compound, space group, theory, predicted band gap [eV]
BaLaY₃Si₃O₁₃, "P6₃, no. 173", ML-DFT (r2SCAN), 5.24